Rough figures, taken from calculations and perturbed at random

According to approximate HSE06, the Mg_Ga substitutional defect as a nearest neighbour of one Ge atom in place of a host Ga atom in wurtzite GaN has a binding energy (positive if they attract) (Fermi level at the valence band's top) of 0.58 eV.